Rough figures, taken from calculations and perturbed at random

Calculations on substitutional Sc on the Zr site paired with an O vacancy (ScZr–VO) in m-ZrO$_{2}$ with approximate DFT-HSE06 yield a binding energy of the complex (energy cost of separating the pair) for neutral defects of 3.67 eV.
With approximate DFT-HSE06, we obtain for an oxygen divacancy (VO–VO) in alpha-quartz GeO$_{2}$ (remark: v_O–v_O(+4) may not be converged) a binding energy of the complex (energy cost of separating the pair) for (V$_{\mathrm{O}}$-V$_{\mathrm{O}}$)$^{••••}$ from V$_{\mathrm{O}}^{••}$ + V$_{\mathrm{O}}^{••}$ of 0.76 eV.